Surrogate-model predictions

Mn5Si3-structured Ti$_{5}$Si$_{3}$(10−10)/Na(110) interface | ML-r2SCAN+rVV10 (remark: this method has passed no lab check, and failed one on pairs that react) | reversible work per unit area to separate the interface into two free surfaces 1.2 J/m2
P63/mmc Nd(0001) on Cmcm ZrSi(111) | ML-r2SCAN+rVV10 | work per unit area to separate the interface into two free surfaces 2.5 J/m2
Fm-3m Pt(111) on P-3m1 SrMg2Sb2(0001) | ML-r2SCAN+rVV10 (remark: this method failed a lab check: work of separation) | work per unit area to separate the interface into two free surfaces 2.1 J/m2
C40-structured TaSi$_{2}$(0001)/La(111) interface | ML-r2SCAN+rVV10 (remark: this method has passed no lab check, and failed one on pairs that react) | reversible work per unit area to separate the interface into two free surfaces 3 J/m2
Ti$_{2}$C(110)/Ba$_{2}$SnO$_{4}$(001) interface | ML-r2SCAN+rVV10 (remark: this method failed a lab check: work of separation) | work per unit area to separate the interface into two free surfaces 1.8 J/m2
Mg(10-10)/TmIn$_{3}$(100) interface | ML-r2SCAN+rVV10 | work per unit area to separate the interface into two free surfaces 1.6 J/m2
P6/mmm ThIr5(10-10) on P63/mmc Cr2AlC(0001) | ML-r2SCAN+rVV10 | work per unit area to separate the interface into two free surfaces 5.1 J/m2
PtSi(100)/NbSe$_{2}$(0001) interface | ML-r2SCAN+rVV10 | work per unit area to separate the interface into two free surfaces 1.1 J/m2
V$_{3}$Ge(110)/Ta$_{5}$B$_{6}$(010) interface | ML-r2SCAN+rVV10 | work per unit area to separate the interface into two free surfaces 5.8 J/m2
P213 PdGa(100) on Fm-3m NaCl(100) | ML-r2SCAN+rVV10 (remark: this method failed a lab check: work of separation) | work per unit area to separate the interface into two free surfaces 0.4 J/m2
TiO$_{2}$(001) (brookite type)/Ce(111) interface | ML-r2SCAN+rVV10 (remark: this method failed a lab check: a work of adhesion's change between two substrates) | reversible work per unit area to separate the interface into two free surfaces 2.3 J/m2
ZrTe$_{3}$(001)/TbHg(100) interface | ML-r2SCAN+rVV10 | work per unit area to separate the interface into two free surfaces 2.2 J/m2
TaN(10-10) [P-6m2]/CaTi$_{2}$O$_{4}$(001) interface | ML-r2SCAN+rVV10 | work per unit area to separate the interface into two free surfaces 2.1 J/m2
Pm-3m YB6(110) on R-3m BaGeF6(01-12) | ML-r2SCAN+rVV10 (remark: this method failed a lab check: work of separation) | work per unit area to separate the interface into two free surfaces 1.1 J/m2
Co$_{2}$MnSi(111)/Rh(100) interface | ML-r2SCAN+rVV10 | work per unit area to separate the interface into two free surfaces 5 J/m2
SrRuO$_{3}$(100)/YScO$_{3}$(100) interface | ML-r2SCAN+rVV10 (remark: this method failed a lab check: work of separation) | work per unit area to separate the interface into two free surfaces 3.3 J/m2